These calculated values have been blurred a little, so none is exact.

This section concerns Ga substituting for Ge or Si at the interface of Ge grown on Si0.25Ge0.75(001) (sheet concentration of 1.59×10¹⁴ atoms/cm²) (remark: the alloy is an ordered stand-in), whose ΔE_seg (Si0.25Ge0.75 bulk → interface) in approximate HSE06 hybrid DFT is -0.1 eV.
For S_i diffusion in rhombohedral YOF (-2 charge state) (remark: In r2SCAN a form with the displaced host atom further from the guest, or the host further rearranged, lies up to 0.2 eV below the lowest compact form), we find the approximate HSE06 hybrid DFT E_mig within the (0 0 1) plane to be about 1.17 eV.
Entry for a N-on-O substitution adjacent to a Hf-on-Al substitution in rhombohedral AlLaO3: approximate HSE06 hybrid DFT metastable E_CBM - E(3+/2+) = 4.33 eV.
For a Sn-on-Zn substitution adjacent to a Sn-on-Zn substitution in ZnO (remark: at or just beyond a band edge in HSE06), we find the approximate PBE0 E_CBM - E(2+/0) to be about 0.19 eV.
